Within ML-r2SCAN meta-GGA, Y4MoRh5 (space group R3m) is found to have a volume-normalised absorption cross-section of a small spherical particle in water over 400–700 nm of 14.8 μm²/μm³.

Within ML-r2SCAN meta-GGA, orthorhombic magnesium platinum telluride MgPtTe₂ (space group No. 71) is found to have a volume-normalised absorption cross-section of a small spherical particle in water over 400–700 nm of 8.99 μm²/μm³.

Within ML-r2SCAN meta-GGA, tetragonal calcium indium germanide CaIn₄Ge₃ (space group No. 123) is found to have a volume-normalised absorption cross-section of a small spherical particle in water over 400–700 nm of 9.1 μm²/μm³.

Within ML-r2SCAN meta-GGA, orthorhombic intermetallic Sc₂Al₅Ga₅Ag₃ (space group No. 30) is found to have a volume-normalised absorption cross-section of a small spherical particle in water over 400–700 nm of 10.0 μm²/μm³.

Zr9S4Ti (space group P63/mmc) was studied in ML-r2SCAN meta-GGA, where its volume-normalised absorption cross-section of a small spherical particle in water over 400–700 nm equals 14.5 μm²/μm³.

Within ML-r2SCAN meta-GGA, Sc6CrBi2 (space group P-62m) is found to have a volume-normalised absorption cross-section of a small spherical particle in water over 400–700 nm of 15.4 μm²/μm³.

Within ML-r2SCAN meta-GGA, hexagonal intermetallic La₂Rh₃Ir (space group No. 194) is found to have a volume-normalised absorption cross-section of a small spherical particle in water over 400–700 nm of 11.2 μm²/μm³.

Hf3Rh4 (space group I4/mmm) was studied in ML-r2SCAN meta-GGA, where its volume-normalised absorption cross-section of a small spherical particle in water over 400–700 nm equals 12.3 μm²/μm³.

tetragonal intermetallic Hf₂VAl₂ (space group No. 127) was studied in ML-r2SCAN meta-GGA, where its volume-normalised absorption cross-section of a small spherical particle in water over 400–700 nm equals 13.4 μm²/μm³.

cubic intermetallic TiNi₂Ga (space group No. 225) was studied in ML-r2SCAN meta-GGA, where its volume-normalised absorption cross-section of a small spherical particle in water over 400–700 nm equals 10.0 μm²/μm³.

Within ML-r2SCAN meta-GGA, orthorhombic lanthanum gold silicide LaAuSi₂ (space group No. 63) is found to have a volume-normalised absorption cross-section of a small spherical particle in water over 400–700 nm of 15.0 μm²/μm³.

Within ML-r2SCAN meta-GGA, cubic intermetallic AlNi₄Cd (space group No. 216) is found to have a volume-normalised absorption cross-section of a small spherical particle in water over 400–700 nm of 22.2 μm²/μm³.

Within ML-r2SCAN meta-GGA, monoclinic intermetallic MgCuGa₆ (space group No. 12) is found to have a volume-normalised absorption cross-section of a small spherical particle in water over 400–700 nm of 6.10 μm²/μm³.

LaSnGeSb3 (space group I4/mmm) was studied in ML-r2SCAN meta-GGA, where its volume-normalised absorption cross-section of a small spherical particle in water over 400–700 nm equals 10.6 μm²/μm³.

orthorhombic intermetallic Al₆Co₇Mo₆Ru₃ (space group No. 59) was studied in ML-r2SCAN meta-GGA, where its volume-normalised absorption cross-section of a small spherical particle in water over 400–700 nm equals 8.68 μm²/μm³.

Within ML-r2SCAN meta-GGA, trigonal KTi₉Ta₃C₈O₆ (space group No. 157) is found to have a volume-normalised absorption cross-section of a small spherical particle in water over 400–700 nm of 16.3 μm²/μm³.

Within ML-r2SCAN meta-GGA, Ir4PdAg (space group F-43m) is found to have a volume-normalised absorption cross-section of a small spherical particle in water over 400–700 nm of 10.0 μm²/μm³.

Within ML-r2SCAN meta-GGA, orthorhombic intermetallic SrCaAuZn (space group No. 38) is found to have a volume-normalised absorption cross-section of a small spherical particle in water over 400–700 nm of 41.7 μm²/μm³.

Within ML-r2SCAN meta-GGA, monoclinic barium tin germanide Ba₄SnGe (space group No. 15) is found to have a volume-normalised absorption cross-section of a small spherical particle in water over 400–700 nm of 19.7 μm²/μm³.

tetragonal intermetallic Y₅IrNi₄ (space group No. 123) was studied in ML-r2SCAN meta-GGA, where its volume-normalised absorption cross-section of a small spherical particle in water over 400–700 nm equals 21.7 μm²/μm³.

Within ML-r2SCAN meta-GGA, rhombohedral Sr₆Zr₃Sc₂Al₉Au₃ (space group No. 160) is found to have a volume-normalised absorption cross-section of a small spherical particle in water over 400–700 nm of 18.6 μm²/μm³.

Within ML-r2SCAN meta-GGA, monoclinic intermetallic La₂Ni₂Fe (space group No. 15) is found to have a volume-normalised absorption cross-section of a small spherical particle in water over 400–700 nm of 13.5 μm²/μm³.

monoclinic intermetallic Ti₈Zn₄CoIr₇ (space group No. 15) was studied in ML-r2SCAN meta-GGA, where its volume-normalised absorption cross-section of a small spherical particle in water over 400–700 nm equals 9.2 μm²/μm³.

V2Mo3Zn (space group C2/m) was studied in ML-r2SCAN meta-GGA, where its volume-normalised absorption cross-section of a small spherical particle in water over 400–700 nm equals 9.2 μm²/μm³.

Ba3Zn2Si4 (space group C2/m) was studied in ML-r2SCAN meta-GGA, where its volume-normalised absorption cross-section of a small spherical particle in water over 400–700 nm equals 12.1 μm²/μm³.

Within ML-r2SCAN meta-GGA, CaNiPtCo2 (space group I-4m2) is found to have a volume-normalised absorption cross-section of a small spherical particle in water over 400–700 nm of 16.7 μm²/μm³.

Within ML-r2SCAN meta-GGA, orthorhombic calcium cobalt nickel phosphide Ca₄Co₁₄Ni₃P₁₆ (space group No. 65) is found to have a volume-normalised absorption cross-section of a small spherical particle in water over 400–700 nm of 17.9 μm²/μm³.

rhombohedral scandium gallium phosphide Sc₂GaP (space group No. 166) was studied in ML-r2SCAN meta-GGA, where its volume-normalised absorption cross-section of a small spherical particle in water over 400–700 nm equals 16.0 μm²/μm³.

Within ML-r2SCAN meta-GGA, orthorhombic intermetallic Cu₅Mn (space group No. 65) is found to have a volume-normalised absorption cross-section of a small spherical particle in water over 400–700 nm of 23.1 μm²/μm³.

cubic YRhSeZn (space group No. 216) was studied in ML-r2SCAN meta-GGA, where its volume-normalised absorption cross-section of a small spherical particle in water over 400–700 nm equals 17.2 μm²/μm³.

Within ML-r2SCAN meta-GGA, orthorhombic intermetallic Na₅La₁₂Zn₂₁Ag₄ (space group No. 25) is found to have a volume-normalised absorption cross-section of a small spherical particle in water over 400–700 nm of 21.5 μm²/μm³.

Within ML-r2SCAN meta-GGA, MgIn8AgPt3Au4 (space group P2/m) is found to have a volume-normalised absorption cross-section of a small spherical particle in water over 400–700 nm of 16.2 μm²/μm³.